Estimates for ideal, clean interfaces

{"formula": "cubic YbHg(110)/hexagonal LaZn₅(112̄1)", "xc": "ML-predicted r²SCAN+rVV10", "ideal work of separation (W_sep) [J/m^2]": 2.1}
{"formula": "tetragonal Nb₅Se₄(110)/hexagonal TaB₂(101̄2)", "xc": "ML-predicted r²SCAN+rVV10", "ideal work of separation (W_sep) [J/m^2]": 2}
{"formula": "P6/mmm FeSn(0001) on Im-3m Mo(110)", "xc": "ML-predicted r²SCAN+rVV10", "ideal work of separation (W_sep) [J/m^2]": 4.5}
{"formula": "bcc Na(110)/orthorhombic Mo₂C(010)", "xc": "ML-predicted r²SCAN+rVV10", "ideal work of separation (W_sep) [J/m^2]": 1.8}
{"formula": "hexagonal WC(101̄1)/tetragonal Sn(110)", "xc": "ML-predicted r²SCAN+rVV10", "ideal work of separation (W_sep) [J/m^2]": 2.7}
{"formula": "fcc Ag(111)/rock-salt InTe(111)", "xc": "ML-predicted r²SCAN+rVV10", "ideal work of separation (W_sep) [J/m^2]": 1.3}
{"formula": "R-3 Mo3Te4(10-11) on Fm-3m Pb(100)", "xc": "ML-predicted r²SCAN+rVV10", "ideal work of separation (W_sep) [J/m^2]": 0.7}
{"formula": "P4/nmm WO3(001) on Fm-3m YN(100)", "xc": "ML-predicted r²SCAN+rVV10", "ideal work of separation (W_sep) [J/m^2]": 0.9}
{"formula": "R-3 SbI3(10-11) on Fm-3m CaO(100)", "xc": "ML-predicted r²SCAN+rVV10", "ideal work of separation (W_sep) [J/m^2]": 0.3}
{"formula": "cubic LuMg(111)/rhombohedral RbDyO₂(0001)", "xc": "ML-predicted r²SCAN+rVV10", "remark": "this method failed a lab check: work of separation", "ideal work of separation (W_sep) [J/m^2]": 0.2}
{"formula": "bcc Na(111)/antiperovskite Ti₃InN(111)", "xc": "ML-predicted r²SCAN+rVV10", "ideal work of separation (W_sep) [J/m^2]": 1.2}
{"formula": "Ir(111) on top of monoclinic tungsten trioxide-structured WO₃(010)", "xc": "ML-predicted r²SCAN+rVV10", "remark": "this method failed a lab check: a work of adhesion's change between two substrates", "separation work [J/m^2]": 0.6}
{"formula": "fcc Ag(111)/orthorhombic Cs₂S₃(110)", "xc": "ML-predicted r²SCAN+rVV10", "remark": "this method failed a lab check: work of separation", "ideal work of separation (W_sep) [J/m^2]": 0.4}
{"formula": "half-Heusler TmNiSb(100)/orthorhombic As₂O₅(100)", "xc": "ML-predicted r²SCAN+rVV10", "ideal work of separation (W_sep) [J/m^2]": 3.1}
{"formula": "Fd-3m Ti2C(110) on P6/mmm NbB2(10-11)", "xc": "ML-predicted r²SCAN+rVV10", "ideal work of separation (W_sep) [J/m^2]": 4.1}
{"formula": "Fd-3m LuIr2(100) on Pa-3 CuS2(100)", "xc": "ML-predicted r²SCAN+rVV10", "ideal work of separation (W_sep) [J/m^2]": 3.4}
{"formula": "tetragonal CoSn₂(100)/rutile RuO₂(110)", "xc": "ML-predicted r²SCAN+rVV10", "ideal work of separation (W_sep) [J/m^2]": 1.6}
{"formula": "δ-Ni₂Si(100)/monoclinic LuNbO₄(010)", "xc": "ML-predicted r²SCAN+rVV10", "remark": "this method failed a lab check: work of separation", "ideal work of separation (W_sep) [J/m^2]": 1.2}
{"formula": "orthorhombic CoGe₂(111)/cubic Ba₃SnO(100)", "xc": "ML-predicted r²SCAN+rVV10", "ideal work of separation (W_sep) [J/m^2]": 1.7}
{"formula": "bcc Na(111)/Cu3Au-type PaIr₃(110)", "xc": "ML-predicted r²SCAN+rVV10", "ideal work of separation (W_sep) [J/m^2]": 2.1}
{"formula": "cubic CdSe(110)/tetragonal Si₃Ge(112) [diamond structure (110)]", "xc": "ML-predicted r²SCAN+rVV10", "ideal work of separation (W_sep) [J/m^2]": 1.2}
{"formula": "P63/mmc PtSn(10-11) on Fm-3m ThO2(110)", "xc": "ML-predicted r²SCAN+rVV10", "remark": "this method failed a lab check: work of separation", "ideal work of separation (W_sep) [J/m^2]": 1.1}
{"formula": "rock-salt CdO(100)/tetragonal HgCdTe₂(100) [zincblende (110)]", "xc": "ML-predicted r²SCAN+rVV10", "ideal work of separation (W_sep) [J/m^2]": 0.5}
{"formula": "trigonal Ti₆O(0001)/rhombohedral Bi₄Se₃(0001)", "xc": "ML-predicted r²SCAN+rVV10", "ideal work of separation (W_sep) [J/m^2]": 3}